Compound & Space group & Case & Theory & Remark & Result \\
\hline
NiPd3Ge4 & P21/m & (100) surface & ML-r2SCAN & - & surface energy 1.29 J/m2 \\
TiNb$_6$In$_2$ & C2/m & - & ML-r2SCAN & - & shear modulus 51 GPa \\
ZnSnSi$_3$O$_9$ & Ima2 & - & ML-HSE06 & - & electronic permittivity 2.57 \\
V$_2$AlC/AlGaN$_2$(0001) contact & - & - & ML-r2SCAN & - & interface energy -0.06 J/m² \\
(1-11) C$_{16}$H$_4$F$_{10}$N$_4$ surface & P-1 & - & ML-r²SCAN+rVV10 & - & ionization energy 6.40 eV \\
(101) Tb$_2$MgSe$_4$ surface & Fd-3m & from the bulk band edges & ML-HSE06 & 4f levels left out & ionization energy 5.57 eV \\
La$_9$Sc$_2$In$_7$Au$_4$ & I4/mmm & - & ML-r2SCAN & - & bulk modulus 57 GPa \\
cubic Ag(110)/rhombohedral SrNiF$_6$(11-20) & - & - & ML-r²SCAN+rVV10 with HSE06 band edges & this method failed a lab check & electron barrier 0.54 eV \\